monolayer PtS2 supported on As(0001)
functional: ML-r2SCAN+rVV10 with HSE06 band edges
remark: this method failed a lab check
Schottky barrier Φ_n: 0.43 eV

Cr2HfGeSe6 (110) surface in Fdd2, No. 43, from the bulk band edges
functional: ML-HSE
ionisation energy: 5.61 eV

K3YO3 in I-43m, No. 217
functional: ML-r²SCAN
predicted electronic band gap: 2.75 eV

Sr2B2O5 (strontium pyroborate) in P21/c, No. 14
functional: ML-HSE
ion-clamped dielectric constant: 2.63

Cs4LiMgH13 in Imma, No. 74
functional: ML-HSE
ion-clamped dielectric constant: 2.78

TaNbCTe2 in P3m1
functional: ML-r²SCAN
modulus of rigidity (G): 32.3 GPa

InSbO4 (indium antimonate) in P21/c, No. 14, Cl_O center
functional: ML-HSE
remark: further charges may be stable
E(+1/0) - E_VBM: 2.73 eV

Sr3Al3Ge2AsO14 in P321, No. 150, Fe_Sr center
functional: ML-DD-RSH-CAM
remark: further charges may be stable
E(+1/0) - E_VBM: 3.01 eV

Ba4Ru2WSO15 (11-20) surface in R3m, No. 160
functional: ML-r²SCAN
ionisation energy: 4.50 eV

KCaInCl6 in P-31c, No. 163
functional: ML-r2SCAN+rVV10
effective hole mass: 13.5 m₀

amorphous Lu0.5Nb0.45Ti0.05O1.975
functional: ML-r2SCAN with HSE06's shift
remark: a learned potential made the glass; this method failed a lab check
predicted Tauc optical gap: 4.40 eV

BaHfGe3O9 in P-6c2, No. 188, barium hopping between interstitial positions, ion charge: 2, path: the easiest
functional: ML-HSE06 on a learned potential's paths
migration barrier: 2.01 eV